Properties predicted by machine learning for real and hypothetical materials

[ML-DD-RSH-CAM] Li5Na5K2Te6 in C2, Sr substituting for Li (Sr_Li) (remark: further charges may be stable): transition level above valence band (+1/0) = 3.6 eV